These calculated values have been blurred a little, so none is exact.

For reference, the approximate HSE06 (VASP, on a learned potential's structure, coarse mesh) segregation energy per point defect for Mo Σ27(552) with C_i at site 2 and S_Mo at the tight GB site is -2.57 eV.
Density functional theory with approximate r²SCAN puts the segregation energy per point defect for a Σ19(331) boundary in iridium with phosphorus occupying interstitial position 1 at -2.14 eV.
The approximate r²SCAN (VASP, on a learned potential's structure, cutoff ev: 450, mesh ang: 32) prediction for the segregation energy per point defect of a Σ9(221) grain boundary in Ir with its roomy atom taken out is about -1.19 eV.
According to approximate r²SCAN (Ansatz, on a learned potential's structure, mesh ang: 32), the segregation energy per point defect for a Σ5(310) Mo GB with S_i at site 1 equals about -2.8 eV.
Checked the approximate LDA (VASP, on a learned potential's structure, mesh ang: 32) segregation energy per point defect for a Σ5(310) grain boundary in Mo with B for its tight atom and got about -3.8 eV.
For a Σ17(410) grain boundary in Ir, second form, with S in hole 1 and N for its roomy atom, in a 2-fold cell, the segregation energy per point defect at the approximate r²SCAN (VASP, on a learned potential's structure, cutoff ev: 450, mesh ang: 24) level of theory is about -1.10 eV.
Property: segregation energy per point defect; system: a Σ9(221) Mo grain boundary with the atom at the expanded site removed; approximate r²SCAN (Ansatz, on a learned potential's structure, mesh ang: 32) value: -0.24 eV.
Our approximate r²SCAN (Ansatz, on a learned potential's structure, mesh ang: 32) estimate of the segregation energy per point defect for the N-doped Mo Σ3(111) GB (substitution at the open site, 2-fold cell) is -1.3 eV.
[approximate r²SCAN] The segregation energy per point defect for a Σ5(310) grain boundary in Mo with O in hole 1 and C in hole 2 and S for its tight atom is about -1.24 eV.
System: a Σ13(134) grain boundary in Mo with O in hole 1; functional: approximate r²SCAN (Ansatz, relaxing); segregation energy per point defect: about -2.3 eV.
What does approximate r²SCAN give for the segregation energy per point defect of a Σ13(510) grain boundary in Ir (second structure) with Cl at interstitial site 1 and substitutional Cl at the loose site? -3.6 eV.
If you need the segregation energy per point defect for a Σ5(210) Rh grain boundary with B at interstitial site 1 and Si at the loose substitutional site, approximate r²SCAN (VASP, on a learned potential's structure, cutoff ev: 450, mesh ang: 32, semicore: True) gives about -1.05 eV.
The entry for the Σ13(510) boundary of Mo with C segregated to the compact substitutional site records the approximate HSE06 (Ansatz, on a learned potential's structure, coarse mesh) segregation energy per point defect as about -1.76 eV.
If approximate r²SCAN is used for Mo Σ3(110) twist GB + S_Mo (loose site) + S_Mo (tight site), the resulting segregation energy per point defect is about -1.0 eV.
